Estimates, from a fitted model

# ML-estimated lattice constant c [Å]; ML-estimated thermal conductivity [W/(cm K)]
Ba<sub>2</sub>CeSi<sub>2</sub> (P4/mmm, no. 123) is 10.6 0.012
P-31m EuIr2O6 is 4.76 0.069
BaCo<sub>2</sub>As<sub>1.94</sub>V<sub>0.06</sub>O<sub>8</sub> (R-3, no. 148) is 22.5 0.027
ordered TaGa<sub>0.5</sub>Al<sub>1.5</sub> (P6<sub>3</sub>/mmc, no. 194) is 8.8 0.18
P4/mmm Ti0.928Ga0.1048Al0.9432In0.024 is 9.2 0.26
Al<sub>3</sub>Fe<sub>2</sub> (I4/mmm, no. 139) is 13.9 0.13
LuCuGe (P6/mmm, no. 191) is 5.5 0.14
ZrGeSiCu (P4/nmm, no. 129) is 9.6 0.24